Rough figures, taken from calculations and perturbed at random

compound  space group  case  method  remark  result
o-HfO₂  Pca2₁, No. 29  magnesium substitutional on hafnium (Mg_Hf)  approximate HSE06 hybrid DFT  the host may rearrange around Mg_Hf(0)  transition level above valence band (0/-2) 0.54 eV
4H-SiC  -  vacant silicon site (Va_Si)  approximate HSE06 hybrid DFT  v_Si can rearrange into a lower defect  transition level above valence band (-2/-3) 2.45 eV